# Output of a DFT surrogate for possibly hypothetical materials (not simulated directly)

ML-r2SCAN+rVV10 with HSE06 band edges predicts that a Pt(001)/α-cristobalite-structured SiO₂(101) stack has an Ec − EF at the interface of 4.62 eV.
ML-r2SCAN+rVV10 with HSE06 band edges gives a W(110)/ScPO₄(100) stack an Ec − EF at the interface of 2.06 eV.
ML-r2SCAN+rVV10 with HSE06 band edges gives a Cu(111)/α-cristobalite-structured SiO₂(001) stack an Ec − EF at the interface of 3.45 eV.
ML-r2SCAN+rVV10 with HSE06 band edges gives a Rh(001)/MgF₂(100) stack an Ec − EF at the interface of 3.22 eV.
ML-r2SCAN+rVV10 with HSE06 band edges gives a Ta(110)/HfGeO₄(001) stack an Ec − EF at the interface of 1.85 eV.
ML-r2SCAN+rVV10 with HSE06 band edges gives a CuZn(110)/diamond-structured C(001) stack an Ec − EF at the interface of 4.53 eV.
ML-r2SCAN+rVV10 with HSE06 band edges gives a Ru(0001)/GaN(101̄0) stack an Ec − EF at the interface of 1.47 eV.
ML-r2SCAN+rVV10 with HSE06 band edges predicts that a Ta(110)/BeAl₂O₄(100) stack has an Ec − EF at the interface of 4.34 eV.